Compound; Space group; Theory; CIELAB lightness
Mn2Sb3Te; Pm, no. 6; ML-r2SCAN; 77.7
Cu12Ga15Ca3Si2; P6/mmm, no. 191; ML-r2SCAN; 86.6
Zr3Ti3MoWSe16; P2/m; ML-r2SCAN+rVV10; 67.0
V2CoGe; P21/m; ML-r2SCAN; 79.2